Surrogate-model predictions

Formula	Case	Functional	Migration barrier [eV]
monoclinic HfO2	Fe on interstitial sites in the +2 charge state	ML-predicted r2SCAN	3.47